ML estimates for known or invented materials (not calculations):

ML-r2SCAN+rVV10 run on AgZn2GaSe4 (#121) finished: frequency of the highest longitudinal optical (LO) mode at the Γ point = 265 cm^-1
ML-r2SCAN+U run on CdNiCr2O8 (#63) finished: frequency of the highest longitudinal optical (LO) mode at the Γ point = 1024 cm^-1